Machine-learning estimates, not calculations

Co(111) [Fm-3m]/Cu₃Au(100) [Pm-3m] stack | ML-estimated r²SCAN+rVV10 | work of separation 3.57 J/m^2
Bi(0001) bonded to ζ-Fe2N-structured W₂C(111) | ML-estimated r²SCAN+rVV10 (remark: this method has passed no lab check, and failed one on pairs that react) | work of separation 1.92 J/m^2
Re(0001) [P6₃/mmc]/Hf₂S(10-12) [P6₃/mmc] stack | ML-estimated r²SCAN+rVV10 | work of separation 4.07 J/m^2
IrGe(011) [Pnma]/C(100) [Fd-3m] stack | ML-estimated r²SCAN+rVV10 (remark: this method failed a lab check: work of separation) | work of separation 3.52 J/m^2
Fm-3m AcH2(110) on Im-3m Li(111) | ML-estimated r²SCAN+rVV10 | work of separation 1.04 J/m^2
Ti₅Si₃(0001) [P6₃/mcm]/NdAlO₃(01-12) [R-3c] stack | ML-estimated r²SCAN+rVV10 (remark: this method failed a lab check: work of separation) | work of separation 2.14 J/m^2
LaMg₂(100) [Fd-3m]/NbAs(001) [I4₁md] stack | ML-estimated r²SCAN+rVV10 | work of separation 2.81 J/m^2
Ga₄GeO₈(001) [C2/m]/Cu₂CdSnTe₄(103) [I-42m] stack | ML-estimated r²SCAN+rVV10 | work of separation 0.58 J/m^2
YMg(110) [Pm-3m]/BaB₂Se₆(001) [Cmce] stack | ML-estimated r²SCAN+rVV10 (remark: this method failed a lab check: work of separation) | work of separation 2.48 J/m^2
Co₂AlSi₂(0001) [P-3m1]/AuSn(10-10) [P6₃/mmc] stack | ML-estimated r²SCAN+rVV10 | work of separation 1.81 J/m^2
Sn(100) bonded to CrB-structured NbB(111) | ML-estimated r²SCAN+rVV10 (remark: this method has passed no lab check, and failed one on pairs that react) | work of separation 2.38 J/m^2
PbS(100) [Fm-3m]/Cu₂O(110) [Pn-3m] stack | ML-estimated r²SCAN+rVV10 | work of separation 1.27 J/m^2
P4/nmm LaOF(101) on P-3m1 BaMg2Sb2(0001) | ML-estimated r²SCAN+rVV10 | work of separation 0.97 J/m^2
R-3c LaAlO3(01-12) on P21/m HfSe3(001) | ML-estimated r²SCAN+rVV10 | work of separation 0.37 J/m^2
LiPd(0001) [P-6m2]/Si(100) [Fd-3m] stack | ML-estimated r²SCAN+rVV10 (remark: this method failed a lab check: work of separation) | work of separation 2.8 J/m^2
NbAu₂(11-20) [P6/mmm]/Be(0001) [P6₃/mmc] stack | ML-estimated r²SCAN+rVV10 | work of separation 3.76 J/m^2
LaMg₃(111) [Fm-3m]/TmTl(100) [Pm-3m] stack | ML-estimated r²SCAN+rVV10 | work of separation 2.23 J/m^2
Rh₂P(110) [Fm-3m]/NbIr(100) [P4/mmm] stack | ML-estimated r²SCAN+rVV10 | work of separation 4.6 J/m^2
Rh(001) bonded to ilmenite-structured ZnTiO₃(10−14) | ML-estimated r²SCAN+rVV10 (remark: this method failed a lab check: a work of adhesion's change between two substrates) | work of separation 1.57 J/m^2
HgIn(01-12) [R-3m]/Mg₂SiO₄(100) [Pnma] stack | ML-estimated r²SCAN+rVV10 (remark: this method failed a lab check: work of separation) | work of separation 0.7 J/m^2
Sc₂O₂S(0001) [P6₃/mmc]/RuSb₂(010) [Pnnm] stack | ML-estimated r²SCAN+rVV10 | work of separation 0.35 J/m^2
Ca₃WO₆(10-1) [P2₁/c]/Ge₃N₄(10-10) [P31c] stack | ML-estimated r²SCAN+rVV10 | work of separation 2.29 J/m^2
Ag(111) bonded to K-terminated cubic perovskite-structured KMgF₃(001) | ML-estimated r²SCAN+rVV10 (remark: this method failed a lab check: a work of adhesion's change between two substrates) | work of separation 0.28 J/m^2
P6/mmm YbSi2(11-20) on I41/amd YPO4(100) | ML-estimated r²SCAN+rVV10 (remark: this method failed a lab check: work of separation) | work of separation 0.73 J/m^2
TiTe₂(0001) [P-3m1]/RuB₂(110) [Pmmn] stack | ML-estimated r²SCAN+rVV10 | work of separation 0.88 J/m^2
MoP₂(010) [Cmc2₁]/SrHg(100) [Pm-3m] stack | ML-estimated r²SCAN+rVV10 | work of separation 2.04 J/m^2
Pm-3m MgAg(100) on Fm-3m TaN(100) | ML-estimated r²SCAN+rVV10 | work of separation 1.32 J/m^2
ZrRh₃(111) [Pm-3m]/NdSF(001) [P4/nmm] stack | ML-estimated r²SCAN+rVV10 (remark: this method failed a lab check: work of separation) | work of separation 2.03 J/m^2
SnSb₂Te₄(0001) [R-3m]/AgScO₂(0001) [R-3m] stack | ML-estimated r²SCAN+rVV10 | work of separation 1.04 J/m^2
Fm-3m Cs2ZrCl6(110) on F-43m LuNiSb(110) | ML-estimated r²SCAN+rVV10 | work of separation 0.82 J/m^2
Sb(0001) bonded to CuAl2-structured Ni₂B(101) | ML-estimated r²SCAN+rVV10 (remark: this method has passed no lab check, and failed one on pairs that react) | work of separation 1.93 J/m^2
P63/mmc Zn(0001) on Cmcm ScSi(010) | ML-estimated r²SCAN+rVV10 | work of separation 1.8 J/m^2